crystal; symmetry; case; functional; remark; (+1/0) defect level below the bottom of the conduction band [eV]
Dion–Jacobson CsLaTa2O7; -; H(i) defect; ML-HSE06; further charges may be stable; 0.13
Bi2S3; Pnma; Br on S's site; ML-r2SCAN+rVV10 with HSE06 band edges; further charges may be stable; 0.00